Estimates, from a fitted model

ML-estimated lattice parameter a [ångströms]
Sr3PCl3 (Pm-3m): 5.750
cubic Mn₃Dy (Pm3̄n, no. 223): 5.700
Ag2Sb4Se11 (R3c): 6.94
Cs2TeBr3.48Cl2.52 (Fm-3m): 10.46
Zr0.87Cd0.13O2 (P42/nmc): 4.544
Co8RuSe8 (Fm-3m): 7.85
cubic GdCoTe (F4̄3m, no. 216): 6.086
Sr6Er2Ti4O17 (P63/mmc): 5.487
hexagonal LaZn₃Pt₂ (P6/mmm, no. 191): 5.263
cubic Cs₈F₆GeN₂ (Fm3̄m, no. 225): 11.03
tetragonal PAl₃ (I4/mmm, no. 139): 5.929
Ba0.8742Sr0.0658Mn0.81Te1.17O6 (P312): 5.352
tetragonal Al₂Cu₃ (P4/nmm, no. 129): 3.820
cubic Tb₄MgOs (F4̄3m, no. 216): 13.76
hexagonal TmZnTe (P6₃mc, no. 186): 4.298
cubic Cr₀.₁Mn₀.₉S (Fm3̄m, no. 225): 6.49
hexagonal Cs₂.₅₅K₀.₄₅Mo₂BrO₇ (P6₃/mmc, no. 194): 7.34
hexagonal Ba₃NiOs₀.₀₈Ir₁.₉₂O₉ (P6₃/mmc, no. 194): 5.588
hexagonal CeTiSi₃ (P6₃/mmc, no. 194): 6.31
BaZr0.99Ti0.01Si3O9 (P-6c2): 6.88
Ti4CuBO4 (P-43m): 4.832
trigonal EuCa₂FeH₈ (P3̄m1, no. 164): 6.249
Zr0.98Te0.02C0.74O0.14 (Fm-3m): 5.041
BaIn1.1Cu0.9P2 (I4/mmm): 4.212